crystal	theory	remark	low-frequency dielectric constant
amorphous Hf54B46 oxide	ML-DFT (r2SCAN)	a learned potential made the glass	11.7
amorphous Te82Ga13Nb5	ML-DFT (r2SCAN)	a learned potential made the glass	30.5
amorphous GeO2-SiO2 (molar ratio 52:48)	ML-DFT (r2SCAN)	a learned potential made the glass	4.63
amorphous La2O3-SrO-ZrO2 (molar ratio 37:35.6:27.4)	ML-DFT (r2SCAN)	a learned potential made the glass	22.3
amorphous Ti55Nb23La22 oxide	ML-DFT (r2SCAN)	a learned potential made the glass	27.8
amorphous Ge54Te27S19	ML-DFT (r2SCAN)	a learned potential made the glass	26.8
amorphous Ta2O5-WO3-Ga2O3 (molar ratio 37.2:45:17.8)	ML-DFT (r2SCAN)	a learned potential made the glass	12.5
amorphous Ga45Al31As19Sn5 oxide	ML-DFT (r2SCAN)	a learned potential made the glass	10.1